{"formula": "Ba11InP9", "sg": "Iba2", "xc": "ML-r2SCAN+rVV10 shifted to the HSE06 gap", "photon energy at which the direct absorption coefficient reaches 1 μm⁻¹ [eV]": 1.8}
{"formula": "HgMn(SCN)4", "sg": "I-4", "xc": "ML-r2SCAN shifted to the HSE06 gap", "photon energy at which the direct absorption coefficient reaches 1 μm⁻¹ [eV]": 3.7}
{"formula": "lutetium titanate", "sg": "P21", "xc": "ML-r2SCAN shifted to the HSE06 gap", "photon energy at which the direct absorption coefficient reaches 1 μm⁻¹ [eV]": 4.8}
{"formula": "Y2SnSe4", "sg": "Fddd", "xc": "ML-r2SCAN+rVV10 shifted to the HSE06 gap", "photon energy at which the direct absorption coefficient reaches 1 μm⁻¹ [eV]": 2.1}
{"formula": "HAuSiS3", "sg": "C2/m", "xc": "ML-r2SCAN+rVV10 shifted to the HSE06 gap", "photon energy at which the direct absorption coefficient reaches 1 μm⁻¹ [eV]": 2.8}
{"formula": "AcSbOLi2", "sg": "P4/nmm", "xc": "ML-r2SCAN+rVV10 shifted to the HSE06 gap", "photon energy at which the direct absorption coefficient reaches 1 μm⁻¹ [eV]": 1.5}
{"formula": "Cu8Ge7SiO8N8", "sg": "Cm", "xc": "ML-r2SCAN shifted to the HSE06 gap", "photon energy at which the direct absorption coefficient reaches 1 μm⁻¹ [eV]": 2.9}
{"formula": "Sr2NiRhO6", "sg": "P21/c", "xc": "ML-r2SCAN+U shifted to the HSE06 gap", "photon energy at which the direct absorption coefficient reaches 1 μm⁻¹ [eV]": 1.4}